# Learned estimates of DFT results for possibly hypothetical materials (not simulated directly)

We ran ML-HSE06+SOC on a Si1−xGex (x = 0.21875)/Si1−xGex (x = 0.15625) heterostructure, pseudomorphic on Si0.5Ge0.5(001) (remark: this method failed a lab check) and found that its conduction band offset ΔE_c (positive if lower in the first layer) is -0.05 eV. When an InxGa1−xAs (x = 0.9375)/Si1−xGex (x = 0.5) heterostructure, pseudomorphic on Si(001) is calculated with ML-HSE06+SOC (remark: this method failed a lab check), the conduction band offset ΔE_c (positive if lower in the first layer) is 0.41 eV. We ran ML-HSE06+SOC on a MgSe/CdSe1−xTex (x = 0.3125) heterostructure, pseudomorphic on AlSb(110) (remark: this method failed a lab check) and found that its conduction band offset ΔE_c (positive if lower in the first layer) is -0.88 eV. When a CdSe1−xTex (x = 0.8125)/CdSe1−xTex (x = 0.75) heterostructure, pseudomorphic on CdTe(001) is calculated with ML-HSE06+SOC (remark: this method failed a lab check), the conduction band offset ΔE_c (positive if lower in the first layer) is -0.05 eV.